{"compound": "Si₂Ge", "space_group": "#8", "system": "at 300 K", "method": "ML-r2SCAN", "phonon thermal conductivity of the isotopically pure crystal [W/(m·K)]": 51}
{"compound": "CuMoO4", "space_group": "Cmc21", "system": "at 300 K", "method": "ML-r2SCAN+U", "phonon thermal conductivity of the isotopically pure crystal [W/(m·K)]": 3.7}
{"compound": "Sr₅Hf₂P₁₀Pb₃O₄₀", "space_group": "#186", "system": "at 300 K", "method": "ML-r2SCAN", "phonon thermal conductivity of the isotopically pure crystal [W/(m·K)]": 0.78}
{"compound": "P2S5", "space_group": "C2/c", "system": "at 300 K", "method": "ML-r2SCAN+rVV10", "phonon thermal conductivity of the isotopically pure crystal [W/(m·K)]": 1.58}